Surrogate-model predictions

With surrogate r2SCAN+rVV10, we obtain for PdCu$_{3}$ (110) [Pm-3m] deposited on MgF$_{2}$ (100) [P4$_{2}$/mnm] (remark: this method failed a lab check: work of separation) an ideal work of separation (W$_{sep}$) of 0.49 J/m^2. With surrogate r2SCAN+rVV10, we obtain for P6/mmm LaCu2(0001) on P42/mnm MoO2(100) an ideal work of separation (W$_{sep}$) of 2.6 J/m^2. Calculations on AgAlTe$_{2}$ (110) [I-42d] deposited on KPrO$_{2}$ (10-14) [R-3m] with surrogate r2SCAN+rVV10 yield an ideal work of separation (W$_{sep}$) of 0.56 J/m^2. With surrogate r2SCAN+rVV10, we obtain for BaAg$_{5}$ (0001) [P6/mmm] deposited on PtCoO$_{2}$ (0001) [R-3m] an ideal work of separation (W$_{sep}$) of 3.71 J/m^2.